## KTaBeTl2S5 (space group P-1)
ML-r2SCAN and r2SCAN+rVV10 results
static dielectric constant: 14.8